Properties predicted by machine learning (not calculations).

rhombohedral PdCoO2(01-15)/rhombohedral copper gallium oxide (01-12); ML-r²SCAN+rVV10 with HSE06 band edges (remark: this method failed a lab check); electron barrier: 1.17 eV
cubic nickel disilicide (110)/cubic aluminum phosphide (100); ML-r²SCAN+rVV10 with HSE06 band edges (remark: this method failed a lab check); electron barrier: 0.88 eV
Pm-3m CoAl(111) on P63mc AlN(11-20); ML-r²SCAN+rVV10 with HSE06 band edges (remark: this method failed a lab check); electron barrier: 2.81 eV
cubic rhodium(110)/orthorhombic MgTe2O5(010); ML-r²SCAN+rVV10 with HSE06 band edges (remark: this method failed a lab check); electron barrier: 2.05 eV